crystal & theory & remark & valence offset (film less substrate) [eV] \\
\hline
BaMg₂Sb₂(0001)/B₄C(010) & ML-r²SCAN+rVV10 with HSE06 band edges & - & 1.07 \\
P4/nmm SrHBr(001) on F-43m InSb(110) & ML-r²SCAN+rVV10 with HSE06 band edges & - & -2.35 \\
BeSiN₂(100)/ScTaO₄(010) & ML-r²SCAN+rVV10 with HSE06 band edges & - & 1.75 \\
rhombohedral GeTe(112̄0)/TiO₂(112) (I4₁/amd) & ML-r²SCAN+rVV10 with HSE06 band edges & - & 3.43 \\
P42/nmc HgI2(001) on Fm-3m Mg2Sn(110) & ML-r²SCAN+rVV10 with HSE06 band edges & - & -1.78 \\
Cmc21 K2S3(010) on Fm-3m PbS(100) & ML-r²SCAN+rVV10 with HSE06 band edges & - & -0.94 \\
R-3m CsICl2(11-20) on P3121 Te(10-10) & ML-r²SCAN+rVV10 with HSE06 band edges & - & -1.83 \\
NaF(100)/Y₂MoO₆(100) & ML-r²SCAN+rVV10 with HSE06 band edges & - & -3.12 \\
CaCrO₄(101)/Bi₂Al₄O₉(001) & ML-r²SCAN+rVV10 with HSE06 band edges & - & -1.33 \\
R-3m KDyS2(0001) on I4/mmm BaO2(001) & ML-r²SCAN+rVV10 with HSE06 band edges & 4f levels left out & 2.80 \\
AuBr(001)/Ag₃PO₄(110) & ML-r²SCAN+rVV10 with HSE06 band edges & - & -0.22 \\
CdZnTe₂(001) [zincblende (100)]/BeO(112̄0) & ML-r²SCAN+rVV10 with HSE06 band edges & - & 4.01 \\
HfS₂(0001)/AgLaOS(001) & ML-r²SCAN+rVV10 with HSE06 band edges & - & -1.17 \\
HfSe₃(001)/SnTe(110) & ML-r²SCAN+rVV10 with HSE06 band edges & - & -0.93 \\
AgAlTe₂(110)/BeSe(110) & ML-r²SCAN+rVV10 with HSE06 band edges & - & 0.88 \\
Pnma SrCO3(001) on Fd-3m Si(111) & ML-r²SCAN+rVV10 with HSE06 band edges & - & -3.30 \\
ZnGa₂O₄(110)/ZnSe(100), coincidence cell 2 & ML-r²SCAN+rVV10 with HSE06 band edges & - & -2.50 \\
Ba₂PbO₄(001)/trigonal La₂O₃(0001) & ML-r²SCAN+rVV10 with HSE06 band edges & - & -0.20 \\
Ho₂O₃(100)/rhombohedral InSe(0001) & ML-r²SCAN+rVV10 with HSE06 band edges & 4f levels left out & -1.37 \\
SnS₂(0001)/IrP₃(100) & ML-r²SCAN+rVV10 with HSE06 band edges & - & -1.95 \\
SiC₂N₄(110)/HfSe₃(001) & ML-r²SCAN+rVV10 with HSE06 band edges & - & -2.04 \\
LiF(100)/CaO₂(001), coincidence cell 2 & ML-r²SCAN+rVV10 with HSE06 band edges & - & -3.31 \\
HoNiSb(110)/SrTiO₃(100) & ML-r²SCAN+rVV10 with HSE06 band edges & 4f levels left out & 3.22 \\
C2/m In2Ge2O7(111) on F-43m SiC(111)B & ML-r²SCAN+rVV10 with HSE06 band edges & - & -2.82 \\